Formula & Space group & Functional & Predicted band gap [eV] \\
\hline
GaPd6Sr2As & R-3m & ML-DFT-HSE06 & 0.00 \\
PbKPSe4 & Pnma & ML-DFT-HSE06 & 2.16 \\
B3O4F & R-3m & ML-DFT-HSE06 & 8.58 \\
PtZnO3 & R-3 & ML-G0W0 with spin-orbit coupling & 3.11 \\
AgRbF4 & I4/mcm & ML-GW (G0W0 from HSE06) & 6.59 \\
InY4O7 & C2/m & ML-DFT-HSE06 & 1.71 \\
Cu2In3O4 & P21/c & ML-DFT-HSE06 & 0.11 \\
ordered Al0.8Ga0.2As & I-4 & ML-HSEsol & 2.10 \\
K2TlUBr6 & C2/m & ML-DFT-HSE06 & 2.79 \\
Y5ZnTe4 & I4/m & ML-DFT-HSE06 & 0.00 \\
In2ZnCuNaTe5 & C2 & ML-DFT-HSE06 & 1.43 \\
V6Zn5Ni10Pt & P3m1 & ML-DFT-HSE06 & 0.00 \\
CoAc2O4 & P42/ncm & ML-DFT-HSE06 & 3.12 \\
Ba3Na3AsP2 & P-62m & ML-DFT-HSE06 & 1.52 \\
Pb2RbCsBr6 & Cm & ML-DFT-HSE06 & 2.70 \\
InCd3CaLiO6 & P3 & ML-DFT-HSE06 & 2.30 \\
Al3CsP2Te2 & I-4m2 & ML-HSE06+D3 & 1.60 \\
Ge7F48As & Im-3m & ML-DFT-HSE06 & 0.18 \\
Au2SrGe & P21/m & ML-DFT-HSE06 & 0.00 \\
Na2TlGaS4 & P63/mmc & ML-evGW0 & 2.23 \\
Y7V8SbO32 & I-4 & ML-DD-r²SCANH with spin-orbit coupling & 3.54 \\
In5As3P2 & R3m & ML-DFT-HSE06 & 0.68 \\
Ga4ZnSb4Se & Imm2 & ML-DFT-HSE06 & 0.91 \\
FrSi3O7H & P212121 & ML-DFT-HSE06 & 6.49 \\
Fe2Co3Bi2Mo3F27 & P2 & ML-DFT-HSE06 & 2.17 \\
PuMgPbSe6 & Cm & ML-DFT-HSE06 & 0.61 \\
Mn4Ca2Li8Ge3O18 & Cc & ML-DFT-HSE06 & 3.28 \\
Li4RaAs2 & R-3m & ML-GW (G0W0 from r²SCAN) & 1.68 \\
Ra2ScUO6 & P21 & ML-DFT-HSE06 & 3.99 \\
Os3Ag6SrBa2Br24 & P21 & ML-DFT-HSE06 & 0.99 \\
O12H12Br4CrN2 & P-1 & ML-DFT-HSE06 & 2.21 \\
Cr2In2O7 & C2/m & ML-DFT-HSE06 & 2.81 \\